Calculated results with some random noise added

formula, space group, case, theory, remark, result
α-aluminum(III) oxide, R3̄c, complex formed by interstitial Cu and La replacing Al, approximate HSE06, La_Al–Cu_i(+2) is lower with its parts further apart, trap level Et − Ev (2+/1+) 3.13 eV
wurtzite gallium mononitride, -, complex formed by interstitial Li and Sc replacing Ga, approximate HSE06, -, pairing energy for (Sc_{Ga}–Liᵢ)¹⁺ from Sc_{Ga}⁰ + Liᵢ¹⁺ (positive = bound) 0.17 eV